Ni2YSiB2 is known to have a room-temperature ML-estimated elastic constant C44 of 110 GPa.

RbLaP2S7 is known to have a room-temperature ML-estimated volume per atom V₀ of 25.4 Å³ per atom.

CdNiGe is known to have a room-temperature ML-estimated thermal conductivity k of 24.4 W/m·K.

CuBiMoO is known to have a room-temperature ML-estimated Debye temperature θ_D of 180 K.

GeMo2 is known to have a room-temperature ML-estimated highest optical mode frequency of 330 cm⁻¹.

CsPbI2.22Br0.78 is known to have a room-temperature ML-estimated band gap of 2.19 eV.

K4CoSe8 is known to have a room-temperature ML-estimated ionization energy of 4.75 electron volts.

K4Ni2S9V is known to have a room-temperature ML-estimated band gap of 1.18 eV.